Machine-learning estimates for real and hypothetical materials.

ML-r2SCAN predicts that LaFeRhSi$_{2}$ (#119) has a plasma frequency of 2.28 eV.